1. YTi2NiO6 (P1): ML-HSE06 predicted band gap 1.86 eV
2. Y2Co (I4/mcm), Co and Y on each other's sites, charge: 0: ML-r2SCAN formation energy of a close antisite pair 2.92 eV
3. double-layer LuTe3: ML-r2SCAN+rVV10 (remark: this method failed a lab check) interlayer separation energy 0.391 J m⁻²
4. NaNi2IO6 (Imma, orthorhombic): ML-r2SCAN+U valence-band hole effective mass 4.8 m₀